# Values estimated by a neural network for materials that may not exist

ML-r2SCAN with hybrid band edges run on interface between a-Ho₀.₅Zn₀.₅O₀.₉₁N₀.₂₃ and GaN (remark: a learned potential made the glass; this method failed a lab check; 4f levels left out) finished: CBO (Ho₀.₅Zn₀.₅O₀.₉₁N₀.₂₃ minus GaN) = 0.24 eV
ML-DFT-r2SCAN run on Rh dissolved in Pt at 900 K finished: free energy change per solute atom on segregation from the bulk to grain boundaries = 0.06 eV
ML-DFT-r2SCAN run on hexagonal zirconium (Zr) (P6₃/mmc), single nickel impurity atom finished: enthalpy of solution from the pure element = 0.60 eV
ML-DD-RSH-CAM run on orthorhombic elemental silicon (Si) (Cmcm), substitutional Ag dopant (AgSi) (remark: further charges may be stable) finished: (0/1-) acceptor level above the valence band = 0.49 eV
ML-r2SCAN+rVV10 run on rhombohedral HgK₂Cs₂Sb₂ (R3̄m) finished: electron band mass = 0.31 m_0
ML-r2SCAN+rVV10 run on trigonal Tl₄Pa₃CsSeS₉ (P3m1) finished: electron band mass = 10.9 m_0
ML-r2SCAN+rVV10 with HSE06 band edges run on Os(0001)/ML HfSe₂ junction (remark: this method failed a lab check) finished: electron Schottky barrier = 0.32 eV
ML-DFT-r2SCAN run on hexagonal Ru₁₂Sn₂Fe₅Mn₅ (P6̄) finished: ωp = 2.45 eV
ML-r2SCAN+rVV10 run on tetragonal V₂ZnRb₂O₇ (001) surface (P4̄2₁m) finished: ionization potential = 4.17 eV
ML-DFT-r2SCAN run on monoclinic VZr₅B₆ (C2/m) finished: formation energy per atom = -0.75 eV per atom
ML-r2SCAN+rVV10 with HSE06 band edges run on Y₂SiO₅(201̄)/AgVF₆(110) [P4₂/mcm] heterostructure finished: valence band step from AgVF₆ to Y₂SiO₅ = 0.46 eV
ML-r2SCAN+rVV10 with HSE06 band edges run on Au(111) on Mg₂Sn(110) (remark: this method failed a lab check) finished: electron Schottky barrier = 0.07 eV